Predictions of a model fitted to DFT for known or invented materials (not calculations):

We ran ML-HSE06 + SOC on In0.3125Al0.6875P/AlAs0.875P0.125 on In0.75Ga0.25P(001) (remark: this method failed a lab check) and found that its conduction band offset of AlAs0.875P0.125 with respect to In0.3125Al0.6875P is 0.1 eV.